Surrogate-model predictions

Task: estimate the ML-estimated HSE06 result for the Sc-Cr pair (Sc<sub>Si</sub>–Cr<sub>i</sub>) in 4H-SiC (space group P6<sub>3</sub>mc, no. 186).
Answer: E<sub>bind</sub> (Sc<sub>Si</sub> (q = -1) + Cr<sub>i</sub> (q = +1) → (Sc<sub>Si</sub>–Cr<sub>i</sub>) (q = 0), positive means attraction) 1.1 eV

Task: estimate the ML-predicted HSE06 result for a pair made of a substitutional B atom and a vanadium interstitial in Si.
Answer: E<sub>bind</sub> (Fermi energy at mid-gap, positive means attraction) 0.82 eV

Task: estimate the ML-predicted HSE06 result for the Al-Ni pair (Al<sub>Hf</sub>–Ni<sub>i</sub>) in monoclinic HfO<sub>2</sub>.
Answer: E<sub>bind</sub> (neutral pair from neutral constituents, positive means attraction) 3.66 eV

Q: What does surrogate HSE06 give for a pair made of substitutional La on the Al site and a vanadium interstitial in corundum (Al<sub>2</sub>O<sub>3</sub>)?
A: The E<sub>bind</sub> (La<sub>Al</sub> (q = 0) + vanadium<sub>i</sub> (q = +1) → (La<sub>Al</sub>–vanadium<sub>i</sub>) (q = +1), positive means attraction) is 0.4 eV.